Nb$_{2}$O$_{5}$(100) covered by SrZnF$_{4}$(112) was studied in ML-r2SCAN+rVV10, where its dipole potential step across the interface equals -0.46 eV.

Within ML-r2SCAN+rVV10, Cmcm Sr2Ta2O7(010) on F-43m CdS(110) is found to have a dipole potential step across the interface of -0.91 eV.

Within ML-r2SCAN+rVV10, R-3m Ba3As2O8(0001) on Imma SiB3(110) is found to have a dipole potential step across the interface of -3.17 eV.

Within ML-r2SCAN+rVV10, CaHBr(001) covered by ScB$_{2}$(10-11) is found to have a dipole potential step across the interface of 0.52 eV.

C2/m TaSb2(20-1) on Fd-3m Si(110) was studied in ML-r2SCAN+rVV10, where its dipole potential step across the interface equals -0.07 eV.

Within ML-r2SCAN+rVV10, CaS(100) covered by VS$_{4}$(11-1), fit 2 is found to have a dipole potential step across the interface of 0.26 eV.

Within ML-r2SCAN+rVV10, CuInSe$_{2}$(110) covered by AlInN$_{2}$(100) [wurtzite (11-20)] is found to have a dipole potential step across the interface of -0.44 eV.

CuGaS$_{2}$(110) covered by BiFeO$_{3}$(11-20) was studied in ML-r2SCAN+rVV10, where its dipole potential step across the interface equals -0.63 eV.

Sm$_{2}$O$_{2}$Te(103) covered by ZrC(100) was studied in ML-r2SCAN+rVV10, where its dipole potential step across the interface equals 0.31 eV.

BaAu$_{2}$P$_{4}$(001) covered by BiTi$_{8}$O$_{7}$(010) was studied in ML-r2SCAN+rVV10, where its dipole potential step across the interface equals -1.78 eV.

Within ML-r2SCAN+rVV10, AlGaAs$_{2}$(100) [zincblende (110)] covered by t-ZrO$_{2}$(101) is found to have a dipole potential step across the interface of -1.03 eV.

Within ML-r2SCAN+rVV10, BaGeO$_{3}$(001) covered by NiTiO$_{3}$(0001) is found to have a dipole potential step across the interface of 1.25 eV.

Within ML-r2SCAN+rVV10, TiS$_{3}$(001) covered by TiCoSb(110) is found to have a dipole potential step across the interface of -0.81 eV.

Within ML-r2SCAN+rVV10, InSb(110) covered by KBr(100) is found to have a dipole potential step across the interface of -0.87 eV.

Within ML-r2SCAN+rVV10, CdP$_{2}$(110) covered by InGaO$_{3}$(0001) is found to have a dipole potential step across the interface of 0.27 eV.

cubic CdSe(110) covered by NaCl(100) was studied in ML-r2SCAN+rVV10, where its dipole potential step across the interface equals -0.88 eV.

BAs(110) covered by NiGe(001) was studied in ML-r2SCAN+rVV10, where its dipole potential step across the interface equals -0.57 eV.

UO$_{2}$F$_{2}$(0001) covered by HfB$_{2}$(10-11) was studied in ML-r2SCAN+rVV10, where its dipole potential step across the interface equals -2.19 eV.

Pa-3 PtAs2(100) on R3m CsGeI3(11-20) was studied in ML-r2SCAN+rVV10, where its dipole potential step across the interface equals 0.10 eV.

tetragonal BaTiO$_{3}$(110) covered by hexagonal YSi$_{2}$(11-20) was studied in ML-r2SCAN+rVV10, where its dipole potential step across the interface equals 0.23 eV.

Within ML-r2SCAN+rVV10, Sc$_{2}$O$_{3}$(100) covered by RbYS$_{2}$(10-14) is found to have a dipole potential step across the interface of 0.29 eV.

tetragonal BaTiO$_{3}$(110) covered by FeP$_{2}$(010) was studied in ML-r2SCAN+rVV10, where its dipole potential step across the interface equals 1.54 eV.

Within ML-r2SCAN+rVV10, F-43m ZnSe(110) on P63/mmc InSe(0001) is found to have a dipole potential step across the interface of -0.02 eV.

Within ML-r2SCAN+rVV10, Ba$_{2}$ZnAs$_{2}$(010) covered by SrMoO$_{4}$(101) is found to have a dipole potential step across the interface of -0.48 eV.

P4/nmm CaHBr(001) on P21/c La2Si2O7(001), fit 2 was studied in ML-r2SCAN+rVV10, where its dipole potential step across the interface equals 0.14 eV.

RbNdS$_{2}$(10-11) covered by SnS$_{2}$(0001) was studied in ML-r2SCAN+rVV10, where its dipole potential step across the interface equals 1.11 eV.

Within ML-r2SCAN+rVV10, GaSb(110) covered by GaF$_{3}$(10-14) is found to have a dipole potential step across the interface of 2.39 eV.

6H SiC(10-10) covered by body-centered cubic W(110) was studied in ML-r2SCAN+rVV10, where its dipole potential step across the interface equals -0.04 eV.

Si(111) covered by KErS$_{2}$(0001), fit 2 was studied in ML-r2SCAN+rVV10, where its dipole potential step across the interface equals -3.08 eV.

Within ML-r2SCAN+rVV10, Fm-3m CaS(100) on I-42d AgGaSe2(110) is found to have a dipole potential step across the interface of -1.44 eV.

Within ML-r2SCAN+rVV10, Bi$_{2}$MgO$_{6}$(110) covered by FeF$_{2}$(101) is found to have a dipole potential step across the interface of -2.46 eV.

La$_{2}$SiO$_{5}$(100) covered by Bi$_{2}$Te$_{3}$(0001) was studied in ML-r2SCAN+rVV10, where its dipole potential step across the interface equals 0.50 eV.